{"formula": "monoclinic Sn3GeS3", "sg": "P21/m, monoclinic", "xc": "ML-r2SCAN+rVV10", "imaginary part of the interband dielectric function at 0.75 eV": 9.1}
{"formula": "trigonal Mg2Zn2Ga12Bi3Pd8", "sg": "P3m1, trigonal", "xc": "ML-DFT-r2SCAN", "imaginary part of the interband dielectric function at 0.75 eV": 58}